Compound	Theory	Remark	p-type Schottky barrier [eV]
VN(100) on a BaMg2P2(0001) substrate	ML-r2SCAN+rVV10 with HSE06 band edges	this method failed a lab check	1.20
P63/mmc Tl(0001) on P4/nmm AgLaOS(001)	ML-r2SCAN+rVV10 with HSE06 band edges	this method failed a lab check	1.04
Cmcm ZrSi(010) on F-43m ZnSe(110)	ML-r2SCAN+rVV10 with HSE06 band edges	this method failed a lab check	1.61
Fm-3m NiSi2(111) on I-42m Ag2ZnSnS4(103)	ML-r2SCAN+rVV10 with HSE06 band edges	this method failed a lab check	1.00
Ti3Al(10-10) on a SrBi2O4(100) substrate	ML-r2SCAN+rVV10 with HSE06 band edges	this method failed a lab check	3.16
Cmcm Nb2B3(010) on R-3m Bi2Te2S(0001)	ML-r2SCAN+rVV10 with HSE06 band edges	this method failed a lab check	0.96
LiZn(100) on a CdZnTe2(001) [zincblende (100)] substrate	ML-r2SCAN+rVV10 with HSE06 band edges	this method failed a lab check	1.02
Pd3B(110) on an InGaN2(110) [wurtzite (10-10)] substrate	ML-r2SCAN+rVV10 with HSE06 band edges	this method failed a lab check	1.48